formula & method & remark & Young's modulus [GPa] \\
\hline
amorphous B$_{22}$Co$_{37}$Si$_{26}$Ta$_{15}$ & ML-r2SCAN & a learned potential made the glass; the modulus is about 15% above a fully relaxed glass's & 208 \\
amorphous Si89Sr6B5 oxynitride with 72% N & ML-r2SCAN+rVV10 & a learned potential made the glass & 182 \\
amorphous Hf$_{39}$S$_{46}$Te$_{15}$ & ML-r2SCAN+rVV10 & a learned potential made the glass & 65 \\
amorphous Si55Al32Zr13 oxynitride with 33% N & ML-r2SCAN+rVV10 & a learned potential made the glass & 143 \\
amorphous Al$_9$C$_{75}$N$_9$O$_7$ (mass density 3.003 g cm⁻³) & ML-r2SCAN+rVV10 & a learned potential made the glass & 492 \\
amorphous SiAlBO$_x$N$_y$ (Si:Al:B = 56:39:5, O:N = 50:50) & ML-r2SCAN+rVV10 & a learned potential made the glass & 174 \\
amorphous Te$_{0.85}$Li$_{0.15}$O$_{1.775}$ & ML-r2SCAN+rVV10 & a learned potential made the glass & 45.3 \\
amorphous Zr61P25Si14 oxide & ML-r2SCAN+rVV10 & a learned potential made the glass & 92 \\
amorphous SiTaO$_x$N$_y$ (Si:Ta = 79:21, O:N = 45:55) & ML-r2SCAN+rVV10 & a learned potential made the glass & 154 \\
amorphous B$_{11}$Fe$_{58}$Y$_{31}$ & ML-r2SCAN & a learned potential made the glass; the modulus is about 15% above a fully relaxed glass's & 72 \\
amorphous Si$_{0.56}$La$_{0.39}$Nb$_{0.05}$O$_{1.83}$ & ML-r2SCAN+rVV10 & a learned potential made the glass & 73 \\
amorphous Ba75Al25 oxynitride with 16% N & ML-r2SCAN+rVV10 & a learned potential made the glass & 47.3 \\
amorphous Zn$_{0.49}$Ta$_{0.47}$Si$_{0.04}$O$_{1.745}$ & ML-r2SCAN+rVV10 & a learned potential made the glass & 91 \\
amorphous Ta59Co41 & ML-r2SCAN & a learned potential made the glass; the modulus is about 15% above a fully relaxed glass's & 154 \\
amorphous Ta$_{0.61}$Sc$_{0.21}$Al$_{0.18}$O$_{2.11}$ & ML-r2SCAN+rVV10 & a learned potential made the glass & 106 \\
amorphous Co$_{69}$Ni$_7$Zr$_{24}$ & ML-r2SCAN & a learned potential made the glass; the modulus is about 15% above a fully relaxed glass's & 129 \\